* cubic PbS(111) on tetragonal Ba2ZnN2(001), lattice match 2: ML-r²SCAN+rVV10 with HSE06 band edges ΔEv (PbS relative to Ba2ZnN2) -0.16 eV
* R-3m CdCN2(01-12) on I-42m Cu2CdSnS4(001): ML-r²SCAN+rVV10 with HSE06 band edges ΔEv (CdCN2 relative to Cu2CdSnS4) -0.64 eV
* R-3m RbLuO2(0001) on F-43m GaP(110), fit 2: ML-r²SCAN+rVV10 with HSE06 band edges ΔEv (RbLuO2 relative to GaP) 0.97 eV
* rhombohedral SbI3(0001) on cubic RbMnF3(100): ML-r²SCAN+rVV10 with HSE06 band edges ΔEv (SbI3 relative to RbMnF3) -0.15 eV
* rhombohedral RbHoSe2(0001) on cubic ThO2(111): ML-r²SCAN+rVV10 with HSE06 band edges (remark: 4f levels left out) ΔEv (RbHoSe2 relative to ThO2) 4.97 eV
* cubic BeSe(110) on tetragonal CdSnAs2(110): ML-r²SCAN+rVV10 with HSE06 band edges ΔEv (BeSe relative to CdSnAs2) -1.10 eV
* TiO2(110) [P42/mnm] on orthorhombic Sr2PdO3(001): ML-r²SCAN+rVV10 with HSE06 band edges ΔEv (TiO2 relative to Sr2PdO3) -2.24 eV
* hexagonal AcBr3(10-10) on orthorhombic RuSb2(010): ML-r²SCAN+rVV10 with HSE06 band edges ΔEv (AcBr3 relative to RuSb2) -2.35 eV
* tetragonal MgF2(110) on cubic ZrO2(110): ML-r²SCAN+rVV10 with HSE06 band edges ΔEv (MgF2 relative to ZrO2) -3.12 eV
* P63/mmc MgMoN2(0001) on P63/mmc BN(0001): ML-r²SCAN+rVV10 with HSE06 band edges ΔEv (MgMoN2 relative to BN) 4.74 eV
* monoclinic Sb2AsS2(20-1) on TiO2(100) [P42/mnm]: ML-r²SCAN+rVV10 with HSE06 band edges ΔEv (Sb2AsS2 relative to TiO2) 3.03 eV
* cubic GaAs(110) on tetragonal AgTcO4(001): ML-r²SCAN+rVV10 with HSE06 band edges ΔEv (GaAs relative to AgTcO4) 2.19 eV
* tetragonal BiOI(001) on hexagonal ZnO(11-20): ML-r²SCAN+rVV10 with HSE06 band edges ΔEv (BiOI relative to ZnO) -0.51 eV
* orthorhombic Ca2Si(100) on hexagonal WS2(0001): ML-r²SCAN+rVV10 with HSE06 band edges ΔEv (Ca2Si relative to WS2) 1.17 eV
* Pnma SrY2O4(001) on P4/nmm BaHfN2(001): ML-r²SCAN+rVV10 with HSE06 band edges ΔEv (SrY2O4 relative to BaHfN2) -2.72 eV
* Fm-3m ZrO2(110) on I-42m NiSi3P4(102): ML-r²SCAN+rVV10 with HSE06 band edges ΔEv (ZrO2 relative to NiSi3P4) -3.99 eV
* hexagonal AlN(11-20) on monoclinic Nb2O5(111): ML-r²SCAN+rVV10 with HSE06 band edges ΔEv (AlN relative to Nb2O5) 1.25 eV
* trigonal CaI2(0001) on SnSe(100) [Pnma]: ML-r²SCAN+rVV10 with HSE06 band edges ΔEv (CaI2 relative to SnSe) -2.30 eV
* orthorhombic RuSb2(010) on orthorhombic Rb2PtS2(011): ML-r²SCAN+rVV10 with HSE06 band edges ΔEv (RuSb2 relative to Rb2PtS2) 0.04 eV
* cubic TiCoSb(110) on B1 CdO(100): ML-r²SCAN+rVV10 with HSE06 band edges ΔEv (TiCoSb relative to CdO) 1.50 eV
* orthorhombic AlInN2(010) [wurtzite (10-10)] on tetragonal CuInSe2(101): ML-r²SCAN+rVV10 with HSE06 band edges ΔEv (AlInN2 relative to CuInSe2) -1.06 eV
* cubic Na2S(110) on cubic Mg2Sn(110): ML-r²SCAN+rVV10 with HSE06 band edges ΔEv (Na2S relative to Mg2Sn) -3.53 eV
* trigonal SnS2(0001) on tetragonal InGaP2(112) [zincblende (110)]: ML-r²SCAN+rVV10 with HSE06 band edges ΔEv (SnS2 relative to InGaP2) -1.57 eV
* trigonal ZrSe2(0001) on cubic GaP(111)A: ML-r²SCAN+rVV10 with HSE06 band edges ΔEv (ZrSe2 relative to GaP) -0.17 eV
* Fm-3m Mg2Si(111) on Amm2 BaTiO3(100): ML-r²SCAN+rVV10 with HSE06 band edges ΔEv (Mg2Si relative to BaTiO3) 3.34 eV
* P63mc ZnO(0001)A on P-4m2 InGaSb2(001) [zincblende (100)]: ML-r²SCAN+rVV10 with HSE06 band edges ΔEv (ZnO relative to InGaSb2) -2.28 eV
* tetragonal HgI2(001) on monoclinic SrSiO3(10-1): ML-r²SCAN+rVV10 with HSE06 band edges ΔEv (HgI2 relative to SrSiO3) 1.84 eV
* ReO3-type ScF3(110) on tetragonal PbTiO3(210): ML-r²SCAN+rVV10 with HSE06 band edges ΔEv (ScF3 relative to PbTiO3) -3.95 eV
* tetragonal BaO2(110) on cubic CdS(110): ML-r²SCAN+rVV10 with HSE06 band edges ΔEv (BaO2 relative to CdS) 0.23 eV
* Fm-3m MgS(100) on P4/nmm TmOI(001): ML-r²SCAN+rVV10 with HSE06 band edges (remark: 4f levels left out) ΔEv (MgS relative to TmOI) 0.89 eV
* SiO2(100) [I-42d] on tetragonal CuInSe2(101), lattice match 2: ML-r²SCAN+rVV10 with HSE06 band edges ΔEv (SiO2 relative to CuInSe2) -3.99 eV
* orthorhombic BiNbO4(010) on hexagonal GaS(0001): ML-r²SCAN+rVV10 with HSE06 band edges ΔEv (BiNbO4 relative to GaS) 0.26 eV